Estimated by a model fitted to DFT

Formula	Symmetry	System	Theory	Binding energy E_b (energy released on pairing) for Fermi level at the host's own trapped hole's level [eV]
hafnium(IV) oxide	Pca2₁	Cᵢ-Mo_Hf pair	estimated HSE	-1.21